ML estimates for known or invented materials (not simulated directly).

Fr1 O8 Sc1 Se2 in P-3, No. 147, missing O atom
functional: ML-r²SCAN with HSE06 band edges
remark: further charges may be stable
transition level above valence band (0/-1): 4.51 eV

F1 Te1 Ti1 (10-1) in P21/m, No. 11
functional: ML-r²SCAN+rVV10
surface energy: 0.28 J/m2

Co1 Fe1 Ge1 Ni1 O4 in Cm, No. 8
functional: ML-r²SCAN+U
bulk modulus: 127 GPa

Sc2IrPtMg4 in Amm2
functional: ML-r2SCAN meta-GGA
plasma frequency: 3.71 eV